Cu3AsSe4Br is known to have a room-temperature ML-estimated band gap of 1.51 eV.

Ni4Ga8Hf is known to have a room-temperature ML-estimated Debye temperature θ_D of 350 kelvin.